non-crystalline Si-Ca-Al-O-N (cation ratio Si:Ca:Al = 84:12:4, N/(N+O) = 0.23) by ML-r2SCAN meta-GGA (remark: a learned potential made the glass) -> static dielectric constant 6.18
amorphous Te81B19 oxide by ML-r2SCAN meta-GGA (remark: a learned potential made the glass) -> static dielectric constant 20.2
non-crystalline Lu0.55Ta0.26Te0.19Ox by ML-r2SCAN meta-GGA (remark: a learned potential made the glass) -> static dielectric constant 16.5
amorphous B48As43Al9 oxide by ML-r2SCAN meta-GGA (remark: a learned potential made the glass) -> static dielectric constant 5.35
non-crystalline Zr–Ge–As (26 at.% Zr, 22 at.% Ge and 52 at.% As) by ML-r2SCAN meta-GGA (remark: a learned potential made the glass) -> static dielectric constant 20.6
non-crystalline In0.73Si0.12W0.08Ga0.07Ox by ML-r2SCAN meta-GGA (remark: a learned potential made the glass) -> static dielectric constant 14.7
non-crystalline hafnium titanium silicon oxide (Ti/(Hf+Ti+Si) = 0.29, Si/(Hf+Ti+Si) = 0.14) by ML-r2SCAN meta-GGA (remark: a learned potential made the glass) -> static dielectric constant 18.0
non-crystalline W-Si-B-O-N (cation ratio W:Si:B = 78:14:8, N/(N+O) = 0.13) by ML-r2SCAN meta-GGA (remark: a learned potential made the glass) -> static dielectric constant 10.7
non-crystalline P-Mg-O-N (cation ratio P:Mg = 58:42, N/(N+O) = 0.28) by ML-r2SCAN meta-GGA (remark: a learned potential made the glass) -> static dielectric constant 7.31
amorphous Si71Co23Bi6 oxide by ML-r2SCAN meta-GGA (remark: a learned potential made the glass) -> static dielectric constant 5.38
non-crystalline Si-B-O-N (cation ratio Si:B = 74:26, N/(N+O) = 0.95) by ML-r2SCAN meta-GGA (remark: a learned potential made the glass) -> static dielectric constant 7.9
non-crystalline Al-Ba-B-O-N (cation ratio Al:Ba:B = 77:15:8, N/(N+O) = 0.83) by ML-r2SCAN meta-GGA (remark: a learned potential made the glass) -> static dielectric constant 10.9